Within ML-r2SCANh, Ba4CdGe11O16 (space group Pm) is found to have a magnetization M of 0.000 μB per atom.